Approximate values from a learned model for known or invented materials (not first-principles results)

| crystal | space group | theory | band gap Eg neglecting spin-orbit coupling (r2SCAN) [eV] |
|---|---|---|---|
| C₂₁H₁₂OSe₂ | #13 | ML-DFT (r2SCAN) | 1.4 |
| ZrNb₈Ge₇O₃₂ | #143 | ML-DFT (r2SCAN) | 2.0 |
| HfP₂O₇ | #205 | ML-DFT (r2SCAN) | 6.0 |
| AgBiS4O14 | P21/c | ML-DFT (r2SCAN) | 3.9 |
| SrPb4Se2S5 | I4/m | ML-DFT (r2SCAN) | 0.4 |
| CH₈F₃O₄PS | #15 | ML-DFT (r2SCAN) | 5.7 |
| C12H14In4N2Pt | P-1 | ML-DFT (r2SCAN) | 2.1 |
| C₈H₄Cu₃BrN₈ | #12 | ML-DFT (r2SCAN) | 1.8 |